| Crystal | Space group | Functional | Maximum plasma frequency [eV] |
|---|---|---|---|
| Sr5Rh3 | P6_3/mcm | ML-r²SCAN | 2.51 |
| Sr2Mg4In5 | Immm | ML-r²SCAN | 4.60 |
| Ba3AuAs2 | C2/c | ML-r²SCAN | 1.75 |
| Sc4SeTe3 | P6_3/mmc | ML-r²SCAN | 2.71 |
| Li4Nd3Ge4 | Immm | ML-r²SCAN | 3.40 |
| CaSm2Zn3Cu2Ag | C2/m | ML-r²SCAN | 4.23 |
| SiPt4 | R-3m | ML-r²SCAN | 7.33 |
| Au7InSn2 | C2/m | ML-r²SCAN | 6.20 |
| Ca3Y3Hf3Ta5Nb2 | I4/mmm | ML-r²SCAN | 3.53 |
| Gd2PtPd3Sb4 | P-4m2 | ML-r²SCAN | 3.98 |
| Sc4SiGeTe2 | P2/m | ML-r2SCAN+rVV10 | 2.29 |
| NdNi4B4 | P4_2/n | ML-r²SCAN | 3.62 |